In place of calculations or measurements, all entries below give a machine-learned model's estimate of what the named method would yield. Some random noise has been added.

In the ML-predicted r2SCAN description of the Nb6C5/Si(111) interface with one H atom in an interstitial position (remark: an idealized interface), the bulk-to-interface segregation energy is -1.35 eV.
The predicted segregation energy (best interface site versus semiconductor bulk, negative values favour pile-up) for Au at an interstitial site where BaGe6 meets Si(001) (remark: an idealized interface), using ML-predicted r2SCAN, is -3.2 eV.
For Be on a host lattice site at the buried interface of TaB2-covered SiGe(110) (remark: an idealized interface), the interface segregation energy expected from ML-predicted r2SCAN is about -1.7 eV.
ML-predicted r2SCAN | a substitutional Al atom at the interface between Sc (hcp) and Ge(001) (remark: an idealized interface) | interface segregation energy (referenced to the dopant inside the semiconductor, negative if the best interface site attracts it) | -1.2 eV
In this work, the segregation energy (negative when the best interface site is more stable than a site inside the semiconductor) for C at an interstitial site at the Pt (fcc)/Si(111) interface (remark: an idealized interface) at the ML-predicted r2SCAN level is -3.24 eV.
